Surrogate-model predictions for known or invented materials (not first-principles results):

We ran ML-r²SCAN on Al3Ti on amorphous Al2O3 (remark: a learned potential made the glass) and found that its work of separation with slabs frozen at the interface geometry is 1.53 J m⁻².
We ran ML-r²SCAN on crystalline Mo on amorphous ZrO2 (remark: a learned potential made the glass) and found that its work of separation with slabs frozen at the interface geometry is 2.42 J m⁻².
When Al3Ca on amorphous Al2O3 with 2 O/nm² between them is calculated with ML-r²SCAN (remark: a learned potential made the glass), the work of separation with slabs frozen at the interface geometry is 1.93 J m⁻².
We ran ML-r²SCAN on an IrTa gate on a-Al₂O₃ (remark: a learned potential made the glass) and found that its work of separation with slabs frozen at the interface geometry is 2.88 J m⁻².
When an InNi gate on a-SiO₂ is calculated with ML-r²SCAN (remark: a learned potential made the glass), the work of separation with slabs frozen at the interface geometry is 0.04 J m⁻².
When a crystalline Lu gate on a-HfO₂, interfacial oxygen 4.5 nm⁻² is calculated with ML-r²SCAN (remark: a learned potential made the glass), the work of separation with slabs frozen at the interface geometry is 4.67 J m⁻².
When largely disordered HfPb on amorphous Al2O3 with 2 O/nm² between them is calculated with ML-r²SCAN (remark: a learned potential made the glass), the work of separation with slabs frozen at the interface geometry is 2.37 J m⁻².
When crystalline Au3AlC4 on amorphous HfSiO4 with 7 O/nm² between them is calculated with ML-r²SCAN (remark: a learned potential made the glass), the work of separation with slabs frozen at the interface geometry is 1.90 J m⁻².
We ran ML-r²SCAN on a Pd₃Ti gate on a-HfO₂ (remark: a learned potential made the glass) and found that its work of separation with slabs frozen at the interface geometry is 1.95 J m⁻².
When a crystalline RuW gate on a-HfO₂ is calculated with ML-r²SCAN (remark: a learned potential made the glass), the work of separation with slabs frozen at the interface geometry is 2.66 J m⁻².
When a crystalline V₃Al gate on a-ZrO₂, interfacial oxygen 7 nm⁻² is calculated with ML-r²SCAN (remark: a learned potential made the glass), the work of separation with slabs frozen at the interface geometry is 2.72 J m⁻².
We ran ML-r²SCAN on a crystalline WZrC₂ gate on a-HfO₂ (remark: a learned potential made the glass) and found that its work of separation with slabs frozen at the interface geometry is 1.85 J m⁻².
When a crystalline MoAlN₂ gate on a-HfO₂, interfacial oxygen 2 nm⁻² is calculated with ML-r²SCAN (remark: a learned potential made the glass), the work of separation with slabs frozen at the interface geometry is 3.94 J m⁻².
We ran ML-r²SCAN on Pb on amorphous SiO2 (remark: a learned potential made the glass) and found that its work of separation with slabs frozen at the interface geometry is 0.04 J m⁻².
When a Nb₃Sc gate on a-ZrO₂ is calculated with ML-r²SCAN (remark: a learned potential made the glass), the work of separation with slabs frozen at the interface geometry is 4.14 J m⁻².
We ran ML-r²SCAN on a crystalline ZrAlC₂ gate on a-ZrO₂ (remark: a learned potential made the glass) and found that its work of separation with slabs frozen at the interface geometry is 3.53 J m⁻².
When a largely disordered AlTl gate on a-ZrO₂, interfacial oxygen 4.5 nm⁻² is calculated with ML-r²SCAN (remark: a learned potential made the glass), the work of separation with slabs frozen at the interface geometry is 3.01 J m⁻².
We ran ML-r²SCAN on a Cu₃Co gate on a-HfO₂ (remark: a learned potential made the glass) and found that its work of separation with slabs frozen at the interface geometry is 1.37 J m⁻².
We ran ML-r²SCAN on a Cd₃Bi gate on a-HfO₂, interfacial oxygen 7 nm⁻² (remark: a learned potential made the glass) and found that its work of separation with slabs frozen at the interface geometry is 3.01 J m⁻².
When a crystalline HfNbC₂ gate on a-ZrO₂ is calculated with ML-r²SCAN (remark: a learned potential made the glass), the work of separation with slabs frozen at the interface geometry is 2.04 J m⁻².
We ran ML-r²SCAN on a LaPt gate on a-HfO₂, interfacial oxygen 2 nm⁻² (remark: a learned potential made the glass) and found that its work of separation with slabs frozen at the interface geometry is 3.14 J m⁻².
We ran ML-r²SCAN on a largely disordered NiTa gate on a-Al₂O₃ (remark: a learned potential made the glass) and found that its work of separation with slabs frozen at the interface geometry is 3.26 J m⁻².
When a crystalline Ta₃Zr gate on a-Al₂O₃ is calculated with ML-r²SCAN (remark: a learned potential made the glass), the work of separation with slabs frozen at the interface geometry is 3.46 J m⁻².
We ran ML-r²SCAN on a crystalline Hf₃MoC₄ gate on a-HfO₂ (remark: a learned potential made the glass) and found that its work of separation with slabs frozen at the interface geometry is 2.03 J m⁻².